Learned estimates of DFT results for materials that may not exist (not first-principles results):

Q: What does ML-r²SCAN give for Sr2Ni4BGe3 (P-4m2)?
A: The ΔH_f is -0.40 eV/atom.

Task: estimate the ML-r2SCAN+D3 result for Se64Ge31Ga5 glass (remark: a learned potential made the glass).
Answer: E_form -0.22 eV/atom

Task: estimate the ML-r²SCAN result for SrAu3Sn3 (Pmmn, orthorhombic).
Answer: K_0 71 GPa

Q: What does ML-r2SCAN+rVV10 give for B2O3-TiO2 glass (molar ratio 48.1:51.9) (remark: a learned potential made the glass)?
A: The E_form is -2.78 eV/atom.

Task: estimate the ML-HSE result for a C19H12F6O(010) slab (Pc, monoclinic) (from the bulk band edges).
Answer: ionization potential (IP) 6.24 eV

Task: estimate the ML-r²SCAN result for a single Sr ↔ Sn site swap in Sr6SnO8 (Fm-3m, cubic) (charge: 0).
Answer: energy cost of swapping two nearby atoms 2.52 eV

Q: What does ML-r2SCAN+rVV10 give for monolayer ZrNCl on TiN(110)?
A: The unrelaxed W_sep is 1.18 J m⁻².

Task: estimate the ML-r2SCAN+rVV10 result for C8H30N4S24Sc2 (P-1, triclinic).
Answer: predicted electronic band gap 2.31 eV

Q: What does ML-r2SCAN+rVV10 give for a NbSe2 contact to single-layer PbI2?
A: The unrelaxed W_sep is 0.20 J m⁻².

Q: What does ML-r2SCAN+rVV10 with HSE06 band edges give for Zr(0001)/Ti-terminated tetragonal perovskite-type PbTiO3(100)?
A: The electron barrier height is 0.26 eV.

Task: estimate the ML-r²SCAN result for a Mn2Si(111) slab (I4/mcm, tetragonal).
Answer: workfunction 4.18 eV

Q: What does ML-r²SCAN give for Ru in Mo at 750 K?
A: The free energy of grain boundary segregation is -0.93 eV.